Learned estimates of DFT results for possibly hypothetical materials:

Task: estimate the ML-r²SCAN result for the β-Ga2O3(001)/MoPt2Si3 interface.
Answer: interface energy per unit area 0.44 J m⁻²

Q: What does ML-r²SCAN give for the GaP(110)/Sr interface?
A: The interface energy per unit area is -1.78 J m⁻².

Task: estimate the ML-r²SCAN result for TiNi2Ga on diamond(001).
Answer: interface energy per unit area 3.76 J m⁻²

Q: What does ML-r²SCAN give for LaIr2 on Si(001), with segregated Pd?
A: The interface energy per unit area is -0.32 J m⁻².

Task: estimate the ML-r²SCAN result for the GaSb(001)/PdGe interface.
Answer: interface energy per unit area 0.55 J m⁻²

Task: estimate the ML-r²SCAN result for HfNi2Ga on 3C-SiC(110).
Answer: interface energy per unit area 1.75 J m⁻²

Task: estimate the ML-r²SCAN result for the 3C-SiC(110)/VRh3 interface.
Answer: interface energy per unit area 1.67 J m⁻²

Q: What does ML-r²SCAN give for the H-terminated diamond(001)/Eu interface?
A: The interface energy per unit area is 0.60 J m⁻².

Task: estimate the ML-r²SCAN result for the ZnSe(110)/Ti2AlC interface.
Answer: interface energy per unit area -0.56 J m⁻²

Task: estimate the ML-r²SCAN result for the 4H-SiC(0001)/MnB interface.
Answer: interface energy per unit area 3.47 J m⁻²

Task: estimate the ML-r²SCAN result for the InAs(110)/ErAu interface.
Answer: interface energy per unit area -0.39 J m⁻²

Q: What does ML-r²SCAN give for the Cd2SeTe(001)/TaSi2 interface?
A: The interface energy per unit area is 1.56 J m⁻².